ML estimates (not first-principles results):

K3TlTh2Se6 (potassium thallium thorium selenide) (C2/m, monoclinic) by ML-r²SCAN+rVV10 -> longitudinal sound speed 3.2 km/s
Ag2Pd(AsSe2)4 (P21/c, monoclinic) by ML-r2SCAN -> longitudinal sound speed 2.8 km/s
Pt2NbGa (P4/mmm) by ML-r2SCAN -> longitudinal sound speed 4.6 km/s
Y2PdO5 (yttrium palladium oxide) (P-421m, tetragonal) by ML-r2SCAN -> longitudinal sound speed 6.5 km/s
Ti4ZnGa10Co3Ge4 (P-3m1, trigonal) by ML-r2SCAN -> longitudinal sound speed 5.3 km/s
Sr3Ca3Bi2O12 (Imma) by ML-r2SCAN -> longitudinal sound speed 5.5 km/s
MgB2O3F2 (P21, monoclinic) by ML-r2SCAN -> longitudinal sound speed 7.1 km/s
Gd10Zr12Fe3Ru9Pt6 (R-3m, rhombohedral) by ML-r2SCAN -> longitudinal sound speed 4.3 km/s
Cd2FeBr5 (cadmium iron bromide) (P21/c, monoclinic) by ML-r²SCAN+rVV10 -> longitudinal sound speed 2.5 km/s
Cs3La3Cu3SbS9 (R3c, rhombohedral) by ML-r2SCAN -> longitudinal sound speed 3.8 km/s
YNb7SbPd3Pt2 (P321) by ML-r2SCAN -> longitudinal sound speed 5.0 km/s
Hf2TiAu4Si4 (Pm) by ML-r2SCAN -> longitudinal sound speed 4.4 km/s